Approximate values from a learned model for known or invented materials (not simulated directly):

[ML-HSE06 with spin–orbit coupling] In0.125Ga0.875As/In0.1875Al0.8125As0.125P0.875 heterojunction, (001) orientation, at the in-plane lattice constant of In0.3125Ga0.6875As (remark: this method failed a lab check): CBO (In0.1875Al0.8125As0.125P0.875 relative to In0.125Ga0.875As) = 0.2 eV
[ML-HSE06 with spin–orbit coupling] AlSb/Zn0.1875Cd0.8125Se heterojunction, (001) orientation, at the in-plane lattice constant of InAs (remark: this method failed a lab check): CBO (Zn0.1875Cd0.8125Se relative to AlSb) = -1.2 eV